Surrogate-model predictions

* film of hexagonal PtSn (10-11) on hexagonal VB2 (10-12): estimated r2SCAN+rVV10 work of separation W_sep 3.14 J/m2
* film of trigonal ZrTe2 (0001) on trigonal Ti3O (10-10): estimated r2SCAN+rVV10 work of separation W_sep 1.84 J/m2
* Fm-3m ZrN(100) on I4/mmm Ca4As2O(001): estimated r2SCAN+rVV10 (remark: this method failed a lab check: work of separation) work of separation W_sep 0.95 J/m2
* film of hexagonal Nb2GaC (0001) on cubic Nb (110): estimated r2SCAN+rVV10 work of separation W_sep 5.05 J/m2
* film of cubic LaRh2 (111) on monoclinic MoTe2 (001): estimated r2SCAN+rVV10 work of separation W_sep 1.52 J/m2
* I4/mmm Pt2Si(100) on Cmcm VB(010): estimated r2SCAN+rVV10 work of separation W_sep 4.17 J/m2
* film of orthorhombic Cu3Al (100) on cubic MgPd (111): estimated r2SCAN+rVV10 work of separation W_sep 2.79 J/m2
* Fm-3m CoSi2(110) on Fm-3m HfC(100): estimated r2SCAN+rVV10 work of separation W_sep 2.38 J/m2
* film of cubic Au (111) on orthorhombic NiB (010): estimated r2SCAN+rVV10 work of separation W_sep 2.31 J/m2
* film of cubic ScAl3 (110) on cubic V3Sb (110): estimated r2SCAN+rVV10 work of separation W_sep 4.58 J/m2
* film of cubic NdZn (110) on rhombohedral InSe (0001): estimated r2SCAN+rVV10 (remark: this method failed a lab check: work of separation) work of separation W_sep 1.14 J/m2
* Ir(001) on Y-ended YB2(11−21) (aluminium diboride structure): estimated r2SCAN+rVV10 (remark: this method has passed no lab check, and failed one on pairs that react) work of separation W_sep 4.04 J/m2